Surrogate-model predictions

At the surrogate r²SCAN+rVV10 level, Zr2N2S(0001) (P63/mmc) covered by titanium disilicide (021) (Cmcm) (remark: this method failed a lab check: work of separation) shows a work of separation per unit area of 1.33 J/m2.

According to surrogate r²SCAN+rVV10, Fm-3m AcH2(111) on Pm-3n Nb3Pt(111) has a work of separation per unit area of 2.85 J/m2.

According to surrogate r²SCAN+rVV10, germanium(100) (Fd-3m) covered by vanadium monoboride (010) (Cmcm) (remark: this method failed a lab check: work of separation) has a work of separation per unit area of 3.26 J/m2.

According to surrogate r²SCAN+rVV10, lead chlorofluoride (001) (P4/nmm) covered by LaZn(110) (Pm-3m) (remark: this method failed a lab check: work of separation) has a work of separation per unit area of 0.92 J/m2.

According to surrogate r²SCAN+rVV10, R-3m PtTe(0001) on I41/amd NbBO4(110) (remark: this method failed a lab check: work of separation) has a work of separation per unit area of 0.26 J/m2.

At the surrogate r²SCAN+rVV10 level, gold(111) in contact with dititanium nitride (110) (remark: this method has passed no lab check, and failed one on pairs that react) shows an interface separation energy of 3.34 J/m2.

At the surrogate r²SCAN+rVV10 level, Fm-3m Co2MnSi(110) on I41md NbP(103) shows a work of separation per unit area of 3.01 J/m2.

According to surrogate r²SCAN+rVV10, AuSn(10-11) (P63/mmc) covered by vanadium phosphide (10-10) (P63/mmc) has a work of separation per unit area of 1.45 J/m2.

At the surrogate r²SCAN+rVV10 level, palladium silicide (11-21) (P-62m) covered by osmium(0001) (P63/mmc) shows a work of separation per unit area of 4.43 J/m2.

According to surrogate r²SCAN+rVV10, CuPd(110) in contact with aluminum nitride (10−10) (remark: this method failed its lab check) has an interface separation energy of 2.47 J/m2.

According to surrogate r²SCAN+rVV10, Ba3P2O8(0001) (R-3m) covered by tetrairon nitride (111) (Pm-3m) (remark: this method failed a lab check: work of separation) has a work of separation per unit area of 0.58 J/m2.

At the surrogate r²SCAN+rVV10 level, discandium carbide (0001) (P-3m1) covered by Pt2Ge(11-21) (P-62m) shows a work of separation per unit area of 4.08 J/m2.

According to surrogate r²SCAN+rVV10, strontium(10-11) (P63/mmc) covered by lanthanum(0001) (P63/mmc) has a work of separation per unit area of 1.15 J/m2.

At the surrogate r²SCAN+rVV10 level, iridium(001) in contact with cobalt disilicide (111) (remark: this method has passed no lab check, and failed one on pairs that react) shows an interface separation energy of 4.92 J/m2.

According to surrogate r²SCAN+rVV10, P-421c Pd4S(001) on P63mc ZnO(10-10) (remark: this method failed a lab check: work of separation) has a work of separation per unit area of 1.85 J/m2.

At the surrogate r²SCAN+rVV10 level, arsenic telluride (001) (C2/m) covered by nickel monoboride (010) (Cmcm) (remark: this method failed a lab check: work of separation) shows a work of separation per unit area of 0.83 J/m2.